Surrogate-model predictions

With ML-HSE06, we obtain for a complex of a N-for-O substitution and an interstitial vanadium atom in ferroelectric orthorhombic hafnia a binding energy (positive if they attract) (N_O(+3) + vanadium_i(+3) → N_O–vanadium_i(+6)) of -0.91 eV.

Calculations on Fe_Ga–Sb_Ga in α-gallium(III) nitride with ML-HSE06 yield a binding energy (positive if they attract) (Fe_Ga(0) + Sb_Ga(+2) → Fe_Ga–Sb_Ga(+2)) of 0.02 eV.

Calculations on Hf_Si–Sr_Si in alpha-quartz silicon dioxide with surrogate HSE06 yield a binding energy (positive if they attract) (between neutral defects) of 1.16 eV.

Calculations on Ag on Si's site next to interstitial Cl in 3C-SiC (space group F-43m) with ML-HSE06 yield a binding energy (positive if they attract) (Ag_Si(-1) + Cl_i(+1) → Ag_Si–Cl_i(0)) of 1.44 eV.

Calculations on Ag_Si–O_i in diamond cubic silicon with ML-predicted HSE06 yield a binding energy (positive if they attract) (Ag_Si(+1) + O_i(0) → Ag_Si–O_i(+1)) of 0.64 eV.

Calculations on Hf_Ga–Cl_i in β-gallium(III) oxide with ML-predicted HSE06 yield a binding energy (positive if they attract) (Hf_Ga(+1) + Cl_i(-1) → Hf_Ga–Cl_i(0)) of 0.93 eV.

Calculations on Be_Al–Si_Al in alpha-aluminum oxide with ML-estimated HSE06 yield a binding energy (positive if they attract) (between neutral defects) of 7.13 eV.

With ML-estimated HSE06, we obtain for Sb on Ga's site next to interstitial Co in InGaZnO4 (space group P2/m) (an ordered alloy) a binding energy (positive if they attract) (Sb_Ga(+2) + Co_i(+2) → Sb_Ga–Co_i(+4)) of -1.56 eV.

With surrogate HSE06, we obtain for S on Ge's site next to interstitial N in diamond-cubic Ge (space group Fd-3m) a binding energy (positive if they attract) (S_Ge(+1) + N_i(0) → S_Ge–N_i(+1)) of 1.51 eV.

Calculations on P on Be's site next to interstitial Co in wurtzite BeO (space group P63mc) with surrogate HSE06 yield a binding energy (positive if they attract) (Fermi level at the conduction band's bottom) of 0.72 eV.

With surrogate HSE06, we obtain for Te on C's site next to interstitial Mn in C (space group Fd-3m) a binding energy (positive if they attract) (Fermi level at mid-gap) of 0.81 eV.